Formula & Symmetry & System & Functional & Remark & Transition level ε(0/1+) measured from the VBM [eV] \\
\hline
monoclinic SrSi$_7$N$_{10}$ & No. 7 & C$_{N}$ & ML-HSE06 & further charges may be stable & 1.0 \\
orthorhombic AgAsSe$_3$ & No. 29 & Se$_{As}$ & ML-r2SCAN+rVV10 with HSE06 band edges & further charges may be stable & 0.5 \\
cubic ordered Hg$_{0.25}$Zn$_{0.75}$S & No. 215 & S$_{Hg}$ & ML-HSE06 & further charges may be stable & 0.7 \\
Mg2O(CN2) & C2/m & N on Mg's site & ML-HSE06 & further charges may be stable & 1.2 \\
cubic rubidium hydride & No. 225 & Cu$_{i}$ & ML-r2SCAN+rVV10 with HSE06 band edges & further charges may be stable & 3.7 \\
monoclinic ordered BeSiAs$_{1.5}$P$_{0.5}$ & No. 5 & Nb$_{Si}$ & ML-r2SCAN with HSE06 band edges & further charges may be stable & 0.4 \\
tetragonal ordered Hg$_{0.2}$Zn$_{0.8}$Te & No. 119 & Te$_{Zn}$ & ML-HSE06 & further charges may be stable & 0.3 \\
monoclinic Ba$_2$LaTaO$_6$ & No. 14 & C$_{O}$ & ML-HSE06 & further charges may be stable & 3.1 \\